ZnSe [P63/mmc], Zn and Se on each other's sites, charge: 0 by ML-r2SCAN+rVV10 → energy to exchange two nearby atoms 4.3 eV
InZnNaS3 [R3m, No. 160], one indium and one sodium atom with their lattice sites swapped, charge: 0 by ML-r2SCAN+rVV10 → energy to exchange two nearby atoms 1.0 eV